These calculated values have been blurred a little, so none is exact

Crystal; Symmetry; System; Functional; Remark; Result
gallium nitride; -; nearest-neighbor Li(i)–Cd(Ga) pair; approximate HSE06 hybrid DFT; -; binding energy (positive if they attract) (Cd_Ga(-1) + Li_i(+1) → Cd_Ga–Li_i(0)) 0.71 eV
monoclinic hafnium oxide; -; nearest-neighbor Ti(Hf)–C(O) pair; approximate HSE06 hybrid DFT; -; binding energy (positive if they attract) (C_O(+2) + Ti_Hf(0) → C_O–Ti_Hf(+2)) 1.8 eV
alpha-alumina; -; nearest-neighbor C(O)–C(O) pair; approximate HSE06 hybrid DFT; a level of C_O–C_O may be missing; binding energy (positive if they attract) (C_O(-1) + C_O(0) → C_O–C_O(-1)) 2.88 eV
silicon carbide; F-43m; magnesium interstitial migration, 3C, q=+2; approximate r2SCAN meta-GGA; -; migration barrier (in all three dimensions) 3.07 eV
α-quartz SiO2; P3221; interstitial H next to interstitial O; approximate HSE06 hybrid DFT; -; transition level above valence band (0/-1) 3.01 eV